Estimates for ideal, clean interfaces

With ML-estimated r2SCAN+rVV10, we obtain for a Ni5Ge3(110)/BaTe2(112) stack (remark: this method failed a lab check: work of separation) a work of separation of 1.52 J/m².